Predictions of a model fitted to DFT for possibly hypothetical materials:

the BaSi/c-BN(001) contact was studied in ML-r2SCAN with HSE06 band edges (remark: this method failed a lab check), where its electron barrier equals 2.89 eV.
Within ML-r2SCAN with HSE06 band edges, the HfW₂/Ge(110) contact (remark: this method failed a lab check) is found to have an electron barrier of 0.47 eV.
Within ML-r2SCAN with HSE06 band edges, the HfSn/diamond(111) contact (remark: this method failed a lab check) is found to have an electron barrier of 3.96 eV.
Cu2Sb on 3C-SiC(110) was studied in ML-r2SCAN with HSE06 band edges (remark: this method failed a lab check), where its electron barrier equals 0.55 eV.
the MgPd/AlGaN₂(0001) contact was studied in ML-r2SCAN with HSE06 band edges (remark: this method failed a lab check), where its electron barrier equals 1.89 eV.
the ZrNi/CdTe(001) contact was studied in ML-r2SCAN with HSE06 band edges (remark: this method failed a lab check), where its electron barrier equals 0.38 eV.
Within ML-r2SCAN with HSE06 band edges, the YIr/AlGaN₂(000-1) contact (remark: this method failed a lab check) is found to have an electron barrier of 1.99 eV.
the IrSn/6H-SiC(0001) contact was studied in ML-r2SCAN with HSE06 band edges (remark: this method failed a lab check), where its electron barrier equals 1.34 eV.
Within ML-r2SCAN with HSE06 band edges, V2Ga5 on In2AsP(001) (remark: this method failed a lab check) is found to have an electron barrier of -0.01 eV.
the ErBi/AlP(001) contact was studied in ML-r2SCAN with HSE06 band edges (remark: this method failed a lab check; 4f levels left out), where its electron barrier equals 0.49 eV.
the AuZn/3C-SiC(001) contact was studied in ML-r2SCAN with HSE06 band edges (remark: this method failed a lab check), where its electron barrier equals 0.47 eV.
Within ML-r2SCAN with HSE06 band edges, VB2 on Ge(110) (remark: this method failed a lab check) is found to have an electron barrier of 0.51 eV.
the Ta₂Se/Si(001) contact, with S segregation was studied in ML-r2SCAN with HSE06 band edges (remark: this method failed a lab check), where its electron barrier equals 0.40 eV.
the V₃Pt/Si(111) contact was studied in ML-r2SCAN with HSE06 band edges (remark: this method failed a lab check), where its electron barrier equals 0.50 eV.
Within ML-r2SCAN with HSE06 band edges, the VNi₃/O-terminated diamond(111) contact (remark: this method failed a lab check) is found to have an electron barrier of 3.38 eV.
Within ML-r2SCAN with HSE06 band edges, the ScPd/InGaAs₂(001) contact (remark: this method failed a lab check) is found to have an electron barrier of -0.29 eV.